HfZrCO (space group R3m) | ML-PBEsol+U (remark: without LO-TO splitting) | top optical phonon: 586 cm-1
CoInMoO6 (space group P32) | ML-r2SCAN+U (remark: without LO-TO splitting) | top optical phonon: 837 cm-1
Rb₂CaZnF₆ (space group Fm3̄m) | ML-DFT-r2SCAN (remark: without LO-TO splitting) | top optical phonon: 483 cm-1
Sc(NH₃)I₃ (space group P1̄) | ML-r2SCAN+rVV10 (remark: without LO-TO splitting) | top optical phonon: 3278 cm-1
NaBO₂ (space group R32) | ML-DFT-r2SCAN (remark: without LO-TO splitting) | top optical phonon: 1460 cm-1
Cs₂IrF₆ (space group P3̄m1) | ML-DFT-r2SCAN (remark: without LO-TO splitting) | top optical phonon: 584 cm-1
C₅H₆SCl₄P (space group Cc) | ML-r2SCAN+rVV10 (remark: without LO-TO splitting) | top optical phonon: 2897 cm-1
MgBe₂Te₃ (space group Cc) | ML-DFT-r2SCAN (remark: without LO-TO splitting) | top optical phonon: 461 cm-1
Ca2OSe (space group Cmc21) | ML-DFT-r2SCAN (remark: without LO-TO splitting) | top optical phonon: 463 cm-1
Cd₂PdF₆ (space group P4₂/mnm) | ML-r2SCAN+U (remark: without LO-TO splitting) | top optical phonon: 495 cm-1
C₆H₈O₄Zn (space group P2₁/m) | ML-DFT-r2SCAN (remark: without LO-TO splitting) | top optical phonon: 3255 cm-1
ZnP₂O₆ (space group P3₁21) | ML-DFT-r2SCAN (remark: without LO-TO splitting) | top optical phonon: 1274 cm-1
CaAlGeH (space group P3m1) | ML-DFT-r2SCAN (remark: without LO-TO splitting) | top optical phonon: 1291 cm-1
Sr₄CaMgGa₄O₁₂ (space group P1) | ML-r2SCAN+U (remark: without LO-TO splitting) | top optical phonon: 769 cm-1
YRhTe (space group F4̄3m) | ML-r2SCANh (remark: without LO-TO splitting) | top optical phonon: 179 cm-1
UCa₂O₆ (space group P3̄1m) | ML-r2SCAN+U (remark: without LO-TO splitting) | top optical phonon: 769 cm-1
MnCr₆SnSe₁₂ (space group Pmm2) | ML-r2SCAN+rVV10 (remark: without LO-TO splitting) | top optical phonon: 276 cm-1
CaAgScTe3 (space group Cmcm) | ML-r2SCAN+rVV10 (remark: without LO-TO splitting) | top optical phonon: 211 cm-1
Ba₂Mn(OH)₆ (space group P2₁/m) | ML-r2SCAN+U (remark: without LO-TO splitting) | top optical phonon: 3775 cm-1
MgTeO₃ (space group P3̄1c) | ML-HSEsol (remark: without LO-TO splitting) | top optical phonon: 813 cm-1
RhPTe (space group Pbca) | ML-DFT-r2SCAN (remark: without LO-TO splitting) | top optical phonon: 401 cm-1
CuInTiS₃ (space group P2₁/m) | ML-r2SCANh (remark: without LO-TO splitting) | top optical phonon: 364 cm-1
Ca₆Zr₂Cr₄O₂₁ (space group P321) | ML-DFT-r2SCAN (remark: without LO-TO splitting) | top optical phonon: 911 cm-1
Cu3WO5 (space group Aem2) | ML-r2SCAN+U (remark: without LO-TO splitting) | top optical phonon: 888 cm-1
CsHBrF (space group Pm) | ML-r2SCAN+rVV10 (remark: without LO-TO splitting) | top optical phonon: 2475 cm-1
TaCdSbO₆ (space group Pnma) | ML-DFT-HSE06 (remark: without LO-TO splitting) | top optical phonon: 881 cm-1
Sr2NI (space group R-3m) | ML-DFT-r2SCAN (remark: without LO-TO splitting) | top optical phonon: 371 cm-1
LuV₂O₇ (space group P1) | ML-DFT-r2SCAN (remark: without LO-TO splitting) | top optical phonon: 1075 cm-1
Si₄GeTe₆Se (space group P3̄m1) | ML-r2SCAN+rVV10 (remark: without LO-TO splitting) | top optical phonon: 432 cm-1
SiV₄Te₈ (space group F4̄3m) | ML-DFT-r2SCAN (remark: without LO-TO splitting) | top optical phonon: 307 cm-1
WMo₂Se₇ (space group Pmn2₁) | ML-r2SCAN+D4 (remark: without LO-TO splitting) | top optical phonon: 358 cm-1
Li₅MoO₅ (space group C2/m) | ML-DFT-r2SCAN (remark: without LO-TO splitting) | top optical phonon: 760 cm-1